Machine-learning estimates, not calculations

{"compound": "monoclinic hafnium dioxide", "space_group": "P2_1/c", "system": "N atom occupying an O lattice site paired with a Ni interstitial defect", "method": "ML-DFT-HSE06", "remark": "shallow levels aren't counted", "(2+/+) defect level above the top of the valence band [eV]": 1.48}